Estimated by a model fitted to DFT

Formula; Symmetry; System; Functional; Result
zinc blende SiC; -; antisite carbon on the silicon sublattice paired with a substitutional zinc impurity at the silicon site; ML-hybrid DFT (HSE06); binding energy (positive if they attract) (C_Si(0) + Zn_Si(-2) → C_Si–Zn_Si(-2)) 0.05 eV
HfZrO4; Pc; Li on Hf's site next to interstitial H, an ordered alloy; ML-predicted hybrid DFT (HSE06); binding energy (positive if they attract) (Li_Hf(0) + H_i(+1) → Li_Hf–H_i(+1)) 0.76 eV
hexagonal GaN; -; substitutional lanthanum impurity at the gallium site paired with a substitutional phosphorus impurity at the nitrogen site; ML-estimated hybrid DFT (HSE06); binding energy (positive if they attract) (Fermi level at the valence band's top) 0.77 eV
o-HfO2; Pca2_1, orthorhombic; substitutional lutetium impurity at the hafnium site paired with the hafnium vacancy; ML-estimated hybrid DFT (HSE06); binding energy (positive if they attract) (Fermi level at the conduction band's bottom) -0.48 eV
w-AlN; -; substitutional silver impurity at the aluminum site paired with a substitutional manganese impurity at the aluminum site; surrogate hybrid DFT (HSE06); binding energy (positive if they attract) (Ag_Al(-1) + Mn_Al(0) → Ag_Al–Mn_Al(-1)) 0.65 eV
InGaZnO4; P2/m; Be on Ga's site next to Li on In's site, an ordered alloy; estimated hybrid DFT (HSE06); binding energy (positive if they attract) (Fermi level at the conduction band's bottom) -0.67 eV
periclase (MgO); -; substitutional beryllium impurity at the magnesium site paired with a substitutional strontium impurity at the magnesium site; ML-hybrid DFT (HSE06); binding energy (positive if they attract) (Be_Mg(-1) + Sr_Mg(0) → Be_Mg–Sr_Mg(-1)) 0.43 eV
α-Al2O3; R-3c; N on O's site next to Sr on Al's site; ML-estimated hybrid DFT (HSE06); binding energy (positive if they attract) (N_O(+2) + Sr_Al(0) → N_O–Sr_Al(+2)) 3.13 eV
diamond cubic Si; Fd-3m; Ag on Si's site next to Cl on Si's site; ML-predicted hybrid DFT (HSE06); binding energy (positive if they attract) (Ag_Si(-1) + Cl_Si(0) → Ag_Si–Cl_Si(-1)) 2.72 eV
low quartz (SiO2); -; substitutional iron impurity at the silicon site paired with a substitutional magnesium impurity at the silicon site; ML-hybrid DFT (HSE06); binding energy (positive if they attract) (between neutral defects) 1.96 eV